amorphous Ni0.81P0.12B0.07 by ML-r²SCAN (remark: a learned potential made the glass) -> formation energy -0.15 eV/atom
amorphous B0.71W0.15Zr0.14O1.79 by ML-r2SCAN+rVV10 (remark: a learned potential made the glass) -> formation energy -2.59 eV/atom
amorphous Zn0.64Ge0.28W0.08O1.44 by ML-r2SCAN+rVV10 (remark: a learned potential made the glass) -> formation energy -1.73 eV/atom
amorphous Se0.89Ge0.06Te0.03P0.02 by ML-r2SCAN+rVV10 (remark: a learned potential made the glass) -> formation energy 0.05 eV/atom